All values below are estimates from a machine-learned model of what the named method would give, not calculations or measurements. Some random noise has been added.

The predicted defect-defect binding energy for interstitial Pd and Cl occupying one O site on neighbouring sites in bixbyite Y2O3 (remark: all defects neutral), using ML-HSE06, is 0.3 eV.
According to ML-r2SCAN, the segregation energy (energy change on moving the dopant from inside the semiconductor to its most stable interface site) for an extra Al atom between lattice sites at the Si(111) face beneath a layer of Re (remark: an idealized interface) equals -1.39 eV.
Checked the ML-HSE06 interstitial-to-cluster binding energy for the Ag interstitial held at a vacant site bordered by one Te in substitutional positions in Si (Fd-3m) (remark: all defects neutral) and got 3.9 eV.
We consider the Ru(0001)/fluorite-type SrF2(110) junction incorporating 3.2 Mg atoms per square nanometre (remark: this method failed a lab check: a work of adhesion's change between two substrates), for which the ML-r2SCAN+rVV10 work of separation (relaxed, with the impurity staying on whichever surface gives the lower energy) is about 1.7 J/m².
